Learned estimates of DFT results for real and hypothetical materials (not simulated directly):

Q: What does ML-r²SCAN give for the (210) surface of Zn5GaSn2 in I4/mcm?
A: The workfunction is 4.23 eV.

Task: estimate the ML-r2SCAN+rVV10 with HSE06 band edges result for a Bi(0001) coating on In$_2$O$_3$(11$\bar{2}$0) (corundum type).
Answer: electron barrier height -0.42 eV